Properties predicted by machine learning for real and hypothetical materials:

- CdAt2 (I-42m): ML-r²SCAN high-frequency relative permittivity 5.1
- BCuSe2 (I-42d, no. 122): ML-r²SCAN r2SCAN-calculated ε_inf 9
- hafnium nitride Hf3N4 (P31c, no. 159): ML-r²SCAN r2SCAN-calculated ε_inf 9
- NeSr9V3Sb9P2 (P-1): ML-HSE high-frequency relative permittivity 10
- magnesium zirconium oxide Mg2Zr5O12 (P1, no. 1): ML-r²SCAN high-frequency relative permittivity 4.4
- lithium gallium selenide Li5GaSe4 (P2_1/m, no. 11): ML-r²SCAN r2SCAN-calculated ε_inf 4.7
- GaSeSi (P6_3mc, no. 186): ML-r²SCAN high-frequency relative permittivity 7.9
- Na2MnRh2Se6 (C2/m): ML-r²SCAN r2SCAN-calculated ε_inf 13
- ordered Na0.5Li0.5ZnAs (I-42d, no. 122): ML-r²SCAN high-frequency relative permittivity 10
- sodium tin cerium sulfide Na2SnCeS4 (I-42m, no. 121): ML-HSE high-frequency relative permittivity 6.9
- indium tantalum oxide InTa7O19 (Ima2, no. 46): ML-r²SCAN high-frequency relative permittivity 5.1
- strontium bismuth aluminum oxide SrBiAlO4 (P-1, no. 2): ML-r²SCAN r2SCAN-calculated ε_inf 3.5
- MgBe3Cd4Se2S6 (P1): ML-HSE high-frequency relative permittivity 5.2
- Rb2TeBr6 (I4/m): ML-HSE high-frequency relative permittivity 4.0
- Ba3LiNpWF16 (P2): ML-HSE high-frequency relative permittivity 2.4
- Li2S4SiSr (I222, no. 23): ML-r²SCAN high-frequency relative permittivity 4.3
- Mg3O14P4Sr (P2_1/c, no. 14): ML-r²SCAN r2SCAN-calculated ε_inf 2.6
- Bi2O2S (Pnnm, no. 58): ML-HSE high-frequency relative permittivity 9
- lanthanum oxide La2O3 (P-3m1, no. 164): ML-r²SCAN high-frequency relative permittivity 4.4
- C3H5LiO4 (P2_1/c, no. 14): ML-r²SCAN high-frequency relative permittivity 2.3
- KNa2PS4 (I-42m, no. 121): ML-r²SCAN r2SCAN-calculated ε_inf 3.6
- KFe(TeO4)2 (C2/m): ML-HSE high-frequency relative permittivity 3.2
- intermetallic NaMg4Bi3 (R-3m, no. 166): ML-r²SCAN r2SCAN-calculated ε_inf 12
- cobalt rhodium fluoride CoRhF6 (P2_1/m, no. 11): ML-r²SCAN r2SCAN-calculated ε_inf 5.3
- Al4Ba9Ni17O35Sr3 (P1, no. 1): ML-r²SCAN+U and HSE06 high-frequency relative permittivity 3.9
- lithium gallium chloride LiGaCl4 (P-42c, no. 112): ML-HSE high-frequency relative permittivity 2.6
- Ca4GdHfLaN6 (Pmn2_1, no. 31): ML-HSE high-frequency relative permittivity 5.7
- BaY2(SeO3)4 (P-1): ML-HSE06, on the structure from r²SCANh high-frequency dielectric constant (HSE06) 3.1
- ordered Rb2Sr0.5Ca0.5O2 (P2_1/m, no. 11): ML-r²SCAN r2SCAN-calculated ε_inf 3.0
- SrAl2Ga2Se7 (Pmn21): ML-r²SCAN r2SCAN-calculated ε_inf 5.6
- BrLa4O4Sb (P2/m, no. 10): ML-r²SCAN r2SCAN-calculated ε_inf 6.7
- lithium magnesium phosphide LiMgP (I-4c2, no. 120): ML-r²SCANh high-frequency relative permittivity 6.3